Estimates, from a fitted model

compound | ML-estimated direct gap [eV]
Zn3TaYO7 = 4.71
Sb2Se1.09S1.91 = 1.22
BiO0.45Se0.55Cl (Pnma) = 2.04
K2C2Rh = 1.91
Cs2AgBiBr0.87I5.13 (Fm-3m) = 2.04
K3Sb2Cl9 = 3.43
Ga1.76Fe0.24O3 (C2/m) = 4.03
CdH2 (Fm-3m) = 3.96